LiCa2C3H (P4/mbm), H vacancy, in the growth that favours it most by ML-r2SCAN with HSE06 band edges (remark: further charges may be stable) -> formation energy with the Fermi level at midgap 0.2 eV
kieserite (MgSO₄·H₂O), N substitutional on O (N_O), growth conditions most conducive to defect formation by ML-r2SCAN with HSE06 band edges (remark: further charges may be stable) -> formation energy with the Fermi level at midgap 2.5 eV
Ba3HfO5 (P4/ncc), F on O's site, in the growth that favours it most by ML-r2SCAN with HSE06 band edges (remark: further charges may be stable) -> formation energy with the Fermi level at midgap -1.1 eV
HfO2 (Pbca), N on O's site, in the growth that favours it most by ML-r2SCAN with HSE06 band edges (remark: further charges may be stable) -> formation energy with the Fermi level at midgap 1.4 eV
rhombohedral Na₄ZnSb₂ (R3̄m, No. 166), antisite Zn on the Na sublattice (Zn_Na), growth conditions most conducive to defect formation by ML-r2SCAN+rVV10 with HSE06 band edges (remark: further charges may be stable) -> formation energy with the Fermi level at midgap 1.0 eV
tetragonal Ca₄GeP₄ (P4₂/nmc, No. 137), La substitutional on Ca (La_Ca), growth conditions most conducive to defect formation by ML-r2SCAN with HSE06 band edges (remark: further charges may be stable) -> formation energy with the Fermi level at midgap 0.1 eV
hexagonal magnesium telluride (MgTe) (P6₃mc, No. 186), P at an interstitial site (Pᵢ) by an ML model of the study of a defect (r2SCAN+rVV10, against HSE06's band edges) (remark: further charges may be stable) -> defect formation energy E_f (E_F at midgap, most favorable chemical potentials) 2.6 eV
monoclinic BaAsTe₃ (P2₁/c, No. 14), I substitutional on Te (I_Te), growth conditions most conducive to defect formation by ML-r2SCAN+rVV10 with HSE06 band edges (remark: further charges may be stable) -> formation energy with the Fermi level at midgap 1.2 eV